crystal & method & interface energy [J/m²] \\
\hline
Ti2In5 on Ge(001) & ML-DFT (r2SCAN) & 0.75 \\
BP (001) with a RhSi overlayer & ML-DFT (r2SCAN) & 1.33 \\
BeTe (001) with an YH$_{2}$ overlayer & ML-DFT (r2SCAN) & -0.43 \\
ZrC on CdTe(110) & ML-DFT (r2SCAN) & 0.70 \\
ZnS (110) with a Tm overlayer & ML-DFT (r2SCAN) & -4.27 \\
GaAs (110) with a Sc overlayer & ML-DFT (r2SCAN) & -3.14 \\
InP (001) with a FeB$_{4}$ overlayer & ML-DFT (r2SCAN) & 1.69 \\
GaN (0001) with an YIr overlayer & ML-DFT (r2SCAN) & 0.94 \\